# Machine-learning estimates for known or invented materials

[ML-r²SCAN] Hf₆C₅ (C2/m, no. 12): resistivity ρ at 300 K = 17.2 μΩ·cm
[ML-r²SCAN] Cu5Nb4Ru3B4C8 (Amm2): bulk elastic modulus = 263 GPa
[ML-r²SCAN+rVV10] Bi₂Ag₃K₂Rb (R3̄m, no. 166): ΔH_f = -0.33 eV/atom
[ML-r²SCAN+rVV10] ζ-Fe2N-type Mo₂C(101) with a Bi(0001) overlayer (remark: this method failed a lab check): work of separation (WoS) = 1.73 J/m²
[ML-r²SCAN] Rh3Ni (Pm-3m), (111) surface: ΔE_H* (r2SCAN) = -0.64 eV
[ML-r²SCAN+rVV10] ErLi₂RbCl₆ (P312, no. 149): shear modulus G = 8.0 GPa
[ML-r²SCAN] Rh₂PtTe₆ (P3̄1m, no. 162): resistivity ρ at 300 K = 32.0 μΩ·cm
[ML-r²SCAN] TiGe (P6₃/mmc, no. 194), (0001) surface: work function = 3.98 eV
[ML-HSE06 + SOC] Al0.875Ga0.125As0.6875P0.3125/Zn0.9375Mg0.0625Se on Si(001) (remark: this method failed a lab check): valence-band edge of Al₀.₈₇₅Ga₀.₁₂₅As₀.₆₈₇₅P₀.₃₁₂₅ above that of Zn₀.₉₃₇₅Mg₀.₀₆₂₅Se = 0.42 eV
[ML-r²SCAN+rVV10] amorphous Zr73Nb27 oxide (remark: a learned potential made the glass): energy of formation ΔE_f = -3.42 eV/atom
[ML-r²SCAN+rVV10 with HSE06 band edges] Fddd Sc2Se3(001) on Fm-3m HgF2(110): valence-band edge of Sc₂Se₃ above that of HgF₂ = 2.61 eV
[ML-r²SCAN, quasi-harmonic to first order] AlBeNi₂ (Fm3̄m, no. 225): direction-averaged linear expansion coefficient α_L(300 K) computed with the r2SCAN functional = 11.0 10⁻⁶/K